Surrogate-model predictions

[ML-HSE06] polar orthorhombic HfO2, As on Hf's site next to Ta on Hf's site: binding energy (positive if they attract) (As_Hf(-2) + Ta_Hf(0) → As_Hf–Ta_Hf(-2)) = 0.73 eV
[ML-estimated HSE06] silicon, P_Si-Mn_i pair (remark: shallow levels aren't counted): E_C − ε(+1/0) = 0.27 eV
[ML-predicted HSE06] orthorhombic Si2N2O, nearest-neighbor pair of Ge at a Si site and a F_O substitution (remark: shallow levels aren't counted): transition level below conduction band (-1/-3) = 0.43 eV
[ML-HSE06] Hf0.5Zr0.5O2 in hafnia's polar orthorhombic form, with Hf and Zr in alternate (001) planes, B on Zr's site next to interstitial Be: equilibrium binding energy at the conduction band's bottom = 1.3 eV
[ML-HSE06] anatase TiO2, C at an interstitial site in the first coordination shell of the Ti vacancy: binding energy of the complex formed via v_Ti(-4) + C_i(+4) → v_Ti–C_i(0) = 4 eV
[estimated r²SCAN] InP, migration of the vanadium interstitial, doubly positive: migration barrier = 1.4 eV
[ML-HSE06] cubic Y2O3 (Ia-3), substitutional Be on the Y site next to the Ag-on-Y substitution (remark: shallow levels aren't counted): (-1/-2) level measured from the valence band maximum = 1.95 eV
[ML-estimated r2SCAN] WSe2 (P63/mmc), migration of interstitial As, bulk 2H, charge +1: migration barrier = 0.97 eV
[ML-estimated r2SCAN] CoSi2 (Fm-3m), Au migration by the vacancy mechanism, fluorite-type, on Si's site, paired with a vacancy of Si: migration barrier = 1.86 eV
[surrogate HSE06] α-Ge, O_Ge substitution next to a Cr_i interstitial (remark: shallow levels aren't counted): location of ε(+1/0) above the valence band edge = 0.13 eV
[estimated HSE06] β-Si3N4, 1NN complex of the Ga_Si substitutional defect with the C interstitial: energy released by the reaction Ga_Si(-1) + C_i(-1) → Ga_Si–C_i(-2) = -0.43 eV
[ML-predicted HSE06] monoclinic ZrO2 (P21/c), interstitial Na beside P in place of one Zr atom: binding energy (positive if they attract) (between neutral defects) = 2.11 eV
[ML-predicted HSE06] wurtzite GaN, Hf on Ga's site next to interstitial N (remark: shallow levels aren't counted): energy of the +2/+1 transition above the valence band top = 0.93 eV
[ML-estimated HSE06] α-Al2O3, nearest-neighbor pair of a K_Al substitution and a K_Al substitution (remark: shallow levels aren't counted): (+1/0) level measured from the valence band maximum = 0.66 eV
[ML-estimated HSE06] rock-salt MgO, vacant O site beside substitutional Sn on the Mg sublattice (remark: shallow levels aren't counted): E(-1/-2) − E_VBM = 6.41 eV
[estimated HSE06] 4H-SiC (P63mc), Nb atom occupying a Si site next to P substituting for Si: binding energy (positive if they attract) (between neutral defects) = 1.21 eV